Estimates for ideal, clean interfaces

Al(001) on IrO2(110) (rutile structure)
functional: ML-predicted r²SCAN+rVV10
remark: this method has passed no lab check, and failed one on pairs that react
interfacial cleavage energy: 3.86 J/m2